Estimates, from a fitted model

Columns: ML-estimated total thermal conductivity [W/(m K)]; ML-estimated Debye temperature θ_D [K]; ML-estimated heat of formation [eV/atom]; ML-estimated bulk modulus K [GPa]; ML-estimated mean atomic volume [Å³ per atom]
Li0.89Ag0.11InSe2 | 2.3 213 -0.91 35.1 25.0
SrTi7N10 | 5.1 691 -1.59 200 11.03
Dy6NiSe2 | 2.4 205 -1.00 64 24.8
Lu0.92Pr0.08PO4 | 6.7 481 -3.39 162 11.77
GeNb4Te4 | 1.2 228 -0.53 56 24.6
P4Si3 | 12 494 -0.23 69 19.05
Ba0.77Sr0.23F2 | 3.1 298 -4.19 59 18.81
CuCr1.3Sn0.7S4 | 1.4 311 -0.71 80 18.28
Bi2F9Li3 | 1.2 324 -2.71 56 12.34
CoP4Sn3 | 5.2 346 -0.21 80 20.1
CuGdMnO6Yb | 2.6 419 -2.66 170 11.03
Al0.82Fe0.18N | 16 784 -1.36 189 10.50
CaLu6Ta3NO16 | 1.8 408 -3.46 170 12.49
GdKS8W2 | 1.5 193 -1.04 30.0 25.0
Sr9In2Pt6O24 | 1.9 328 -1.98 128 13.39
Ge0.82Sn0.18Bi2Te4 | 0.70 155 -0.23 34.9 31.3